Learned estimates of DFT results for known or invented materials (not first-principles results):

Q: What does ML-r2SCAN+U and HSE06 give for LaV4CrO14 (#88)?
A: The static relative permittivity is 15.6.

Q: What does ML-r2SCAN give for In2Sn9BN15 (P21/m)?
A: The static relative permittivity is 18.0.

Q: What does ML-r2SCAN+U and HSE06 give for Na2Ti3Cl8 (C2/m)?
A: The static relative permittivity is 5.18.

Task: estimate the ML-r2SCAN result for LiNpF4 (#15).
Answer: static relative permittivity 10.0

Q: What does ML-PBEsol+U give for CaAg2TiF8 (#10)?
A: The static relative permittivity is 10.5.

Task: estimate the ML-r2SCAN result for DyHfF7 (P21).
Answer: static relative permittivity 7.1

Q: What does ML-r2SCAN+rVV10 give for AcIn3SnSeS5 (#1)?
A: The static relative permittivity is 23.2.

Task: estimate the ML-r2SCAN result for Ba3Sc(BO3)3 (#148).
Answer: static relative permittivity 11.5

Task: estimate the ML-r2SCAN result for S2C (Fm-3m).
Answer: static relative permittivity 5.14

Q: What does ML-r2SCAN give for MgSiN2 (#166)?
A: The static relative permittivity is 17.3.

Task: estimate the ML-r2SCAN result for Cu3AgP8 (#7).
Answer: static relative permittivity 15.0

Q: What does ML-r2SCAN give for MgZnP2Se6 (#4)?
A: The static relative permittivity is 9.8.